Estimates from a network trained on simulations for real and hypothetical materials (not simulated directly)

Calculations on Mg2Co2Pd in Immm with ML-DFT-r2SCAN yield an elastic stiffness constant C13 of 56 GPa.

With ML-DFT-r2SCAN, we obtain for Rb2BaSiO4 in C2/m an elastic stiffness constant C13 of 36 GPa.

Calculations on triclinic C12H12F10O10S2Pb in P-1, no. 2 with ML-r2SCAN+rVV10 yield an elastic stiffness constant C13 of 12 GPa.

With ML-r2SCAN+rVV10, we obtain for monoclinic O10H5BrI2N2 in P21, no. 4 an elastic stiffness constant C13 of 16 GPa.

With ML-DFT-r2SCAN, we obtain for La2HfScCo4B2C2 in Pmmm an elastic stiffness constant C13 of 82 GPa.

Calculations on orthorhombic Al3La3Si in Imm2, no. 44 with ML-DFT-r2SCAN yield an elastic stiffness constant C13 of 32 GPa.

With ML-DFT-r2SCAN, we obtain for Ta5Ti5Nb4V6 in P2 an elastic stiffness constant C13 of 118 GPa.

Calculations on Ba2SeS in P63/mmc with ML-r2SCAN+rVV10 yield an elastic stiffness constant C13 of 29 GPa.